Machine-learning estimates for known or invented materials

Calculations on CuGa3O6 in P21/c, #14 with ML-r2SCAN meta-GGA yield an ion-clamped dielectric constant of 6.06.
With ML-r2SCANh, we obtain for Cs4O12Pu3Rb in I4/mmm, #139 an ion-clamped dielectric constant of 4.22.
Calculations on CsKRb2Te6 in Pm with ML-r2SCAN meta-GGA yield an electronic part of the relative permittivity at the r²SCAN level of 7.07.
Calculations on BaLaMgNbO6 in I-4, #82 with ML-HSE06 hybrid DFT yield an ion-clamped dielectric constant of 4.27.
Calculations on indium gallium zinc oxide (ZnInGaO4) in P21/m, #11 with ML-HSE06 hybrid DFT yield an ion-clamped dielectric constant of 3.83.
Calculations on Fe4H2K12Ni2O13 in P-1, #2 with ML-HSE06 hybrid DFT yield an ion-clamped dielectric constant of 2.95.
With ML-r2SCAN meta-GGA, we obtain for Be13S16Zn4 in C2, #5 an ion-clamped dielectric constant of 5.24.
With ML-r2SCAN meta-GGA, we obtain for BiO6SnTa in P-31c, #163 an ion-clamped dielectric constant of 5.10.
Calculations on O30Pb10SbTa7 in P-1, #2 with ML-r2SCAN meta-GGA yield an electronic part of the relative permittivity at the r²SCAN level of 5.60.
With ML-HSE06 hybrid DFT, we obtain for BaNiP2Se7 in P-1, #2 an ion-clamped dielectric constant of 6.35.
With ML-r2SCAN and HSE06, we obtain for zinc tungstate (ZnWO4) in P-1, #2 an ion-clamped dielectric constant of 3.46.
With ML-HSE06, on the structure from r2SCAN+rVV10, we obtain for BeSe in F-43m an electronic contribution to the relative permittivity at the HSE06 level of 5.54.
With ML-r2SCAN meta-GGA, we obtain for AsGa2GeP3Zn in P212121, #19 an electronic part of the relative permittivity at the r²SCAN level of 10.6.
Calculations on Ge3O8Se in P3121, #152 with ML-r2SCAN meta-GGA yield an electronic part of the relative permittivity at the r²SCAN level of 3.20.
With ML-r2SCAN meta-GGA, we obtain for Ag2Be3Mn3MoO11 in P-1, #2 an ion-clamped dielectric constant of 6.19.
Calculations on Na9NbO3S9V2 in R3m, #160 with ML-PBE0 yield an ion-clamped dielectric constant of 3.34.